Properties predicted by machine learning for materials that may not exist (not simulated directly)

1. Pt₉InAl₂ [No. 123]: ML-r2SCAN solar absorptance of an opaque sample 39.5 %
2. Ti₃Fe₄W₂ [No. 189]: ML-r2SCAN DOS at the Fermi level 0.77 per eV per atom
3. RbLiHgS₂ [No. 119]: ML-HSEsol estimated smallest direct gap 2.06 eV
4. CaLa₃Ni₂ [No. 72]: ML-r2SCAN ρλ along the worst axis 28.5 ×10⁻¹⁶ Ω m²
5. P-1 HfZrO4(101) [baddeleyite (-101)] on F-43m InP(110): ML-r²SCAN+rVV10 with HSE06 band edges conduction band offset Ec(HfZrO₄) − Ec(InP) 1.54 eV
6. Ti₂ZnAl₃ [No. 194]: ML-r2SCAN elastic stiffness C44 91.4 GPa
7. Zr₄NiSi [No. 124]: ML-r²SCAN+rVV10 D_calc 6.63 g/cm³
8. Mg₁₄InBi [No. 187]: ML-r2SCAN average sound velocity 2.73 km/s
9. BaCa₂BeS₄ [No. 63]: ML-r2SCAN elastic stiffness C12 34 GPa
10. Sc6SnAs2Se3 [C2/m]: ML-r²SCAN+rVV10 ħω_p (intraband, unscreened) 3.69 eV
11. ordered KTe₀.₅Se₁.₅ [No. 198]: ML-r²SCAN+rVV10 and HSE06 maximum longitudinal piezoelectric stress coefficient 0.08 C/m2
12. BaSr₃Co₄F₁₆ [No. 36]: ML-r²SCAN+U+rVV10 shifted to the HSE06 gap Abbe number 79
13. Ti2Mn2Zn6Ag15Pt7 [Pbam]: ML-r2SCAN ε2^inter(0.75 eV) 57
14. C9H16Nb2O7Se [P21]: ML-r²SCAN+rVV10 shifted to the HSE06 gap direct-transition absorption coefficient α(589 nm) 0.0 per μm
15. Lu₈Ga₇N₆ [No. 166], neutral nitrogen-site vacancy (V_N): ML-r2SCAN M_tot(with vacancy) − M_tot(pristine) 0.001 μ_B
16. Mn₄O₅ [No. 137]: ML-r²SCAN and PBEsol+U normal-incidence reflectance below the band gap 0.175
17. Sr₃ZnSiSn₂O₁₀ [No. 113], neutral tin-site vacancy (V_Sn), Sn-rich: ML-r2SCAN change in net magnetisation 0.02 μ_B
18. NiCr(MnO4)2 [P-3]: ML-r²SCAN+U shifted to the HSE06 gap threshold energy for direct absorption of 1 per micrometer 2.34 eV
19. BaCo₁₁ [No. 141]: ML-r2SCAN C_abs/V of a small sphere in water (700–1350 nm) 4.06 μm²/μm³
20. MnVW₂O₆ [No. 15]: ML-r²SCAN+U shifted to the HSE06 gap threshold energy for direct absorption of 10 per micrometer 2.22 eV
21. CaAl₂Te₄ [No. 139]: ML-r²SCAN+rVV10 shifted to the HSE06 gap static electronic birefringence 0.211
22. GaNi4Al [C2/m]: ML-r2SCAN R at the reflectance dip 37.2 %
23. Na₇Si₇AgAs₈ [No. 122]: ML-r²SCAN+rVV10 net magnetization 0.000 μB/atom
24. AlPSb (25% Sb)/Ge heterojunction, (001) orientation, at the in-plane lattice constant of GaAs: ML-HSE06 + spin-orbit coupling estimated bandgap of AlP₀.₇₅Sb₀.₂₅ 1.46 eV